Machine-learning estimates, not calculations

Formula	Symmetry	System	Functional	Migration barrier [eV]
rock-salt NTi	Fm-3m	diffusion of the Sc_N-V_N complex	ML-predicted r²SCAN	3.58
zinc-blende AlAs	F-43m	diffusion of the C_As-V_As complex, doubly negative	estimated r²SCAN	2.61
diamond-cubic C	Fd-3m	Sr interstitial migration, doubly positive	estimated HSE	2.8
wurtzite AlN	P63mc	diffusion of the P_N-V_N complex, singly negative	ML-HSE	4.98